Output of a DFT surrogate for real and hypothetical materials

formula	symmetry	case	functional	remark	result
amorphous Al₂O₃ with a WTa metal gate	-	-	ML-r2SCAN	a learned potential made the glass	unrelaxed work of separation 2.93 J m-2
amorphous Si39Ba25B19Al17 oxide	-	-	ML-r2SCAN+rVV10	a learned potential made the glass	mass per unit volume 3.35 g/cc
SrZrAu₂Al₂	#166	-	ML-r2SCAN	-	ħω_p 3.66 eV
non-crystalline Hf–Ga–O–N (29 at.% Hf, 8.7 at.% Ga, 44.9 at.% O and 17.4 at.% N)	-	-	ML-r2SCAN	a learned potential made the glass	static relative permittivity ε_r 20.4
antiperovskite K₃OI	-	substitutional carbon on the oxygen site (C_O)	ML-r2SCAN+rVV10 with HSE06 band edges	further charges may be stable	(0/+) thermodynamic transition level above the valence band edge 1.59 eV
Ba₄Sb₂O (001) with a V₂AlC (0001) overlayer	-	-	ML-r2SCAN+rVV10 with HSE06 band edges	this method failed a lab check	Schottky barrier to the conduction band -0.17 eV
MnZrN₂	#122	-	ML-r2SCAN	-	shear modulus G 43.5 GPa
Sb2(MoO6)(SO4)2	R-3	-	ML-r2SCAN	-	estimated bandgap energy 2.44 eV
Rb₃V₃O₆(BO₃)₂	#157	-	ML-r2SCAN	-	shear modulus G 20.4 GPa
Gd₃Sc₃SbSeO₁₀	#8	-	ML-r2SCAN	-	heat of formation -3.30 eV per atom
PSe₂	#5	-	ML-vdW-DF-cx	-	estimated bandgap energy 1.02 eV
non-crystalline InAsSbSe (atomic ratio In:As:Sb:Se = 15:5:21:59)	-	-	ML-r2SCAN	a learned potential made the glass	static relative permittivity ε_r 25.1